Estimated by a model fitted to DFT

When nitrogen at an oxygen site beside beryllium substituting for hafnium in polar orthorhombic HfO2 (Pca21) is calculated with ML-HSE06, the defect-pair binding energy for Be_Hf(-2) + N_O(+3) → Be_Hf–N_O(+1) is 3.19 eV.